Rough figures, taken from calculations and perturbed at random

## monoclinic HfO2, Ta at a Hf site beside Ba on the Hf site
approximate HSE06 results
remark: the host may rearrange around Ba_Hf(0)
binding energy with pair and constituents neutral: 3.31 eV

## zinc-blende SiGe (F-43m), 1NN complex of F at an interstitial site with substitutional B on the Si site, an ordered alloy
approximate HSE06 results
remark: B_Si–F_i(0) can rearrange into a lower defect; B_Si–F_i can rearrange into a lower defect; B_Si(-1) can rearrange into a lower defect; F_i(+1) can rearrange into a lower defect; F_i can rearrange into a lower defect
pair binding energy (B_Si(-1) + F_i(+1) → B_Si–F_i(0)): 0.18 eV

## β-Si3N4, nearest-neighbor pair of an O interstitial and a Si vacancy
approximate HSE06 results
remark: the host may rearrange around v_Si–O_i(-6); v_Si–O_i(-6) may not be converged; v_Si–O_i can rearrange into a lower defect; v_Si(-4) may not be converged; v_Si can rearrange into a lower defect; the host may rearrange around O_i(-2)
energy gain upon v_Si(-4) + O_i(-2) → v_Si–O_i(-6): -1.95 eV

## La2O3 (P-3m1), O-site S with an adjacent O vacancy [0], hexagonal
approximate r2SCAN results
remark: At the highest saddle the closed shell isn't the lowest electronic state; In r2SCAN a state with 2 unpaired electrons is lower at the lowest form or the saddle, and no path was calculated in it
migration enthalpy (within the (0 0 1) plane): 2.9 eV

## 4H-SiC, silicon vacancy defect neighboring vanadium substituting for silicon
approximate HSE06 results
remark: vanadium_Si–v_Si can rearrange into a lower defect
(-1/-2) defect level above the top of the valence band: 1.9 eV

## silicon, interstitial lithium paired with an extra, interstitial oxygen atom
approximate HSE06 results
binding energy evaluated at the valence band's top: 0.34 eV

## h-BN (P63/mmc), C at a site normally held by N and O occupying one N site side by side
approximate HSE06 results
remark: at or just beyond a band edge in HSE06
ε(0/-1) above the valence band maximum: 5.78 eV

## diamond, N on C's site next to O on C's site
approximate HSE06 results
binding energy (positive if they attract) (N_C(0) + O_C(-1) → N_C–O_C(-1)): 4.75 eV

## wurtzite AlN, Be on Al's site next to Be on Al's site
approximate HSE06 results
energy of the -1/-2 transition above the valence band top: 1.61 eV

## α-quartz SiO2, C on O's site next to Sn on Si's site
approximate HSE06 results
remark: C_O–Sn_Si(+3) may not be converged; C_O–Sn_Si(+2) may not be converged; the host may rearrange around C_O–Sn_Si(+2)
E_C − ε(+3/+2): 7.43 eV

## HfZrO4 (Pc), vacant oxygen site beside an oxygen vacancy, an ordered alloy
approximate HSE06 results
energy gain upon v_O(+2) + v_O(+2) → v_O–v_O(+4): -0.15 eV

## litharge-type SnO, F on the O sublattice in the first coordination shell of Y at a site normally held by Sn
approximate HSE06 results
remark: F_O–Y_Sn(+2) has rearranged away from the named sites
binding energy associated with F_O(+1) + Y_Sn(+1) → F_O–Y_Sn(+2): 0.11 eV

## germanium, Bi on Ge's site next to C on Ge's site
approximate HSE06 results
binding energy (positive if they attract) (Bi_Ge(+1) + C_Ge(0) + 2 e⁻ → Bi_Ge–C_Ge(-1)): 0.49 eV

## monoclinic ZrO2, Mg on Zr's site next to Mg on Zr's site
approximate HSE06 results
-2/-4 charge-state transition energy above the VBM: 1.99 eV

## hexagonal GaN, cadmium replacing a gallium atom beside cadmium on the gallium site
approximate HSE06 results
energy lowering upon pairing, Cd_Ga(0) + Cd_Ga(+1) → Cd_Ga–Cd_Ga(+1): -0.31 eV

## θ-Al2O3 (C2/m), one F atom in place of a host O atom directly beside one F atom in place of a host O atom
approximate HSE06 results
thermodynamic +2/0 level above the valence band: 5 eV

## orthorhombic YF3, La_i carrying total charge +3
approximate r2SCAN results
remark: In r2SCAN a form with the displaced host atom further from the guest, or the host further rearranged, lies up to 0.4 eV below the lowest compact form
migration enthalpy (within the (1 0 0) plane): 1.81 eV

## c-In2O3, F substituting for O paired with substitutional Mo on the In sublattice
approximate HSE06 results
thermodynamic charge transition level (+4/+3) from the valence band: 1.47 eV

## β-Ga2O3, Fe_Ga-Si_Ga complex
approximate HSE06 results
distance of the +2/+1 level below the conduction band: 3.77 eV

## orthorhombic Si2N2O, P on Si's site next to interstitial H
approximate HSE06 results
remark: P_Si–H_i(+2) is lower with its parts further apart
pair binding energy (P_Si(+1) + H_i(+1) → P_Si–H_i(+2)): -1.18 eV

## InGaZnO4 (P2/m), Mg at a site normally held by Zn next to an interstitial O atom, an ordered alloy
approximate HSE06 results
transition level above valence band (0/-2): 2.98 eV

## zircon (ZrSiO4), complex of La at a Zr site and a vacancy on the O site
approximate HSE06 results
transition level above valence band (+1/-1): 3.51 eV

## anatase TiO2, Nb on Ti's site next to a vacancy of Ti
approximate HSE06 results
remark: the host may rearrange around Nb_Ti–v_Ti(+2); the host may rearrange around v_Ti(0)
fixed-charge binding energy (q = +2): 0.49 eV

## molybdenite (MoS2) (P63/mmc), C replacing a S atom next to O on the S site
approximate HSE06 results
remark: C_S–O_S(0) has its parts in two layers; C_S–O_S(-1) has its parts in two layers
E_C − ε(0/-1): 0.35 eV